Approximate values: calculated results with some random noise added.

Question: For a H_i-O_i pair in baddeleyite (ZrO2), what is the binding energy E_b ((H_i–O_i)′ from H_i^{•} + O_i′′, positive if bound) in approximate PBE0? Answer: 1.0 eV.
For a Sb_Sn-Zn_Sn pair in rutile SnO2 (P42/mnm), the binding energy E_b ((Sb_Sn–Zn_Sn)′ from Sb_Sn^{•} + Zn_Sn′′, positive if bound) at the approximate r2SCAN meta-GGA level of theory is 0.80 eV.
For the binding energy E_b (Fermi level in the middle of the gap, positive if bound) for N on O's site next to a vacancy of Zn in wurtzite ZnO (P63mc) (remark: N_O–v_Zn can rearrange into a lower defect), the approximate HSE06 hybrid DFT value is about 2.53 eV.
The short answer is that the approximate r2SCAN meta-GGA binding energy E_b ((Si_Al–N_i)^{•} from Si_Al^{•} + N_i^{×}, positive if bound) for a Si_Al-N_i pair in wurtzite AlN is 0.36 eV.
With the approximate HSE06 hybrid DFT functional, the binding energy E_b ((Al_Ga–Si_Ga)^{•} from Al_Ga^{×} + Si_Ga^{•}, positive if bound) for Al on Ga's site next to Si on Ga's site in β-Ga2O3 (C2/m) works out to -0.41 eV.
